Approximate values: calculated results with some random noise added.

In approximate r²SCAN with HSE06 band edges, the Schottky barrier height for electrons associated with Er<sub>2</sub>Pt on a SiGe(001) substrate (remark: this method failed its lab check; 4f levels left out) is -0.05 eV.
This section concerns a vertical MgAl<sub>2</sub>S<sub>4</sub>/HfNI heterostructure of monolayers (remark: this method failed a lab check: barrier for holes), whose valence band offset (HfNI relative to MgAl<sub>2</sub>S<sub>4</sub>) in approximate r²SCAN+rVV10 with HSE06 band edges is about 0.57 eV.
The approximate HSE number for the interfacial segregation energy relative to bulk Al<sub>0.25</sub>Ga<sub>0.75</sub>As of Fe in place of Al or Ga at the interface of Al0.25Ga0.75As on GaAs(001) (1.56×10¹⁴ per cm²) is about 0.0 eV.
If you need the Schottky barrier height for holes for TiSi on an AlSb(001) substrate (remark: this method failed a lab check: a barrier's change between two contacts on one III–V crystal; this method failed a lab check: a barrier's change between two nitrides or other such compounds on Si or Ge), approximate r²SCAN with HSE06 band edges gives about 0.87 eV.
With exchange and correlation described by approximate r²SCAN (Ansatz, on a learned potential's structure, coarse mesh), the segregation energy per defect for a Σ13(320) grain boundary in Mo, second form, with C in hole 1 and C in hole 2 is about -2.1 eV.
The approximate r²SCAN data give the activation energy for diffusion (E<sub>a</sub>) for diffusion of the Pd<sub>Au</sub>-v<sub>Au</sub> complex in Au as 1.25 eV.
In approximate HSE, the (2-/1-) thermodynamic transition level above the valence band edge associated with substitutional In adjacent to substitutional In in Ge is 0.72 eV.
The approximate HSE06 with spin–orbit coupling number for the valence band offset (InSb relative to In<sub>0.9375</sub>Ga<sub>0.0625</sub>As<sub>0.125</sub>Sb<sub>0.875</sub>) of the junction between InSb and In<sub>0.9375</sub>Ga<sub>0.0625</sub>As<sub>0.125</sub>Sb<sub>0.875</sub>, pseudomorphic on InAs<sub>0.125</sub>Sb<sub>0.875</sub>(001) (remark: a layer has next to no gap) is 0.08 eV.
Note on diffusion of the W<sub>Mo</sub>-v<sub>Mo</sub> complex in Mo: impurity-vacancy binding energy (positive for attraction) with approximate r²SCAN is about 0.0 eV.
For a system consisting of substitutional Si on the Hf site adjacent to the O self-interstitial in ferroelectric orthorhombic HfO<sub>2</sub> (remark: some electrons of Si_Hf–O_i(-4) may be the host's own), the approximate PBE0 (4-/2-) thermodynamic transition level above the valence band edge is 5.10 eV.
